Neither calculated nor measured, every value below is a machine-learned model's estimate of what the named method would find. Some random noise has been added.

System: a defect pair in Ge with the vanadium interstitial next to S at an interstitial site; functional: ML-predicted HSE06; neutral-pair binding energy: 0.8 eV.
The value we adopt for the ML-predicted HSE06 neutral complex binding energy of a pair of adjacent defects in Si comprising Mn on a host lattice site and the Nb-on-Si substitution is 2.6 eV.
With ML-predicted HSE06, the sequential binding energy (energy with which the preformed neutral cluster holds one further neutral interstitial) for the Nb_i defect held at a monovacancy with three Zn substituted in its first shell in silicon is 2.2 eV.
Within ML-predicted HSE06, the interstitial binding energy (relative to the existing neutral cluster and a distant neutral interstitial, positive if bound) for one Na atom in an interstitial position bound to the Mg2V complex in silicon comes to 1.7 eV.
As for silicon with interstitial Cl sitting right next to substitutional Zr, the complex binding energy (sum of the two neutral formation energies minus that of the neutral pair) with ML-predicted HSE06 comes out at 2.40 eV.
Using ML-predicted HSE06, we find that the binding energy (cost of moving the two defects far apart, all species neutral) for a defect pair in SiGe, ordered as zinc blende (the real alloy is random) with Na on the Si sublattice next to Y at a site normally held by Ge is 3.0 eV.
In ML-predicted HSE06, the binding energy (neutral pair relative to its separate neutral parts, positive if bound) associated with an empty Si lattice site and one Al atom in place of a host Ge atom in adjacent positions in the SiGe, ordered as zinc blende (the real alloy is random) lattice is 1.15 eV.
With exchange and correlation described by ML-predicted HSE06, the total neutral-cluster binding energy for a vacancy whose nearest neighbours include two S and one Ga in Ge (Fd-3m) is 5.1 eV.
